| crystal | space group | theory | result |
|---|---|---|---|
| HfPd7Ge2 | I4/mmm | ML-r2SCAN | energy of the lowest-lying plasmon 13 eV |
| Ga16Ni3PdPt3Rh9 | P-4m2 | ML-r2SCAN | interband imaginary permittivity ε″ at 1.25 eV 18 |
| LaZn$_{11}$Ga | #12 | ML-r2SCAN | interband imaginary permittivity ε″ at 2 eV 42 |
| Ca$_{2}$YHfBi$_{4}$ | #10 | ML-r2SCAN+rVV10 | spectral width of the indefinite-permittivity range 0.00 eV |
| ordered Ba$_{0.75}$Ca$_{0.25}$Zn$_{2}$As$_{2}$ | #164 | ML-r2SCAN | electron effective mass including polaronic renormalisation 0.28 mₑ |
| VSc | #8 | ML-r2SCAN | maximum integrated spin magnetization within an atomic sphere 1.4 μB |
| LaCo$_{3}$Si$_{2}$ | #12 | ML-r2SCAN | interband imaginary permittivity ε″ at 3 eV 12 |
| Ag2ScGaTe4 | I-4 | ML-r2SCAN+rVV10 | Θ$_{D}$ from the first moment of the phonon DOS 223 K |
| MnSnGe$_{2}$Br$_{8}$ | #2 | ML-r2SCAN+U+rVV10 shifted to the HSE06 gap | ν$_{d}$ 11 |
| Ba$_{9}$Fe$_{2}$N$_{8}$ | #12 | ML-r2SCAN | universal anisotropy index A^U 0.7 |
| Ca$_{6}$Pt$_{5}$Ag | #65 | ML-r2SCAN | interband imaginary permittivity ε″ at 0.75 eV 34 |
| BiFe$_{2}$OsO$_{8}$ | #65 | ML-r2SCAN+U | vibrational free energy F$_{vib}$ at T = 1000 K -216 meV/atom |
| Ca$_{2}$GaCu$_{3}$ | #8 | ML-r2SCAN | square root of the mean-square Fermi velocity 4.7 ×10⁵ m/s |
| Ti$_{5}$PdS$_{8}$ | #216 | ML-r2SCAN | luminous transmittance of a 10 nm thick film 46 % |
| Ba$_{2}$BiNpO$_{6}$ | #225 | ML-r2SCAN with spin–orbit coupling | conduction-band spin-splitting coefficient α 0.000 eV Å |
| BaMg$_{2}$Si$_{2}$As$_{4}$P | #5 | ML-r2SCAN | abs(d$_{h}$) 1.7 pC/N |
| La$_{3}$Zn$_{4}$Ga$_{2}$ | #12 | ML-r2SCAN | spectral width of the indefinite-permittivity range 0.00 eV |
| Sc$_{2}$InTe | #194 | ML-r2SCAN | mean acoustic wave velocity 2.7 km s⁻¹ |
| La$_{4}$Y$_{3}$Al$_{3}$AgPd$_{2}$ | #29 | ML-r2SCAN | spectral width of the indefinite-permittivity range 0.00 eV |
| Ba$_{6}$La$_{2}$Ga$_{2}$Cu$_{9}$Ag$_{4}$ | #155 | ML-r2SCAN | dip reflectivity R$_{dip}$ 42 % |
| Ga3N2O2F11 | P21/c | ML-r2SCAN with spin–orbit coupling | valence-band spin-splitting coefficient α 0.000 eV Å |
| La$_{6}$Zn$_{5}$Pd | #65 | ML-r2SCAN | square root of the mean-square Fermi velocity 3.6 ×10⁵ m/s |
| C16H16ClNO2S | P-1 | ML-HSE06 | predicted E$_{g}$^dir 4.4 eV |
| Ca$_{2}$Cu$_{3}$Ga$_{4}$ | #69 | ML-r2SCAN | energy of the lowest-lying plasmon 13 eV |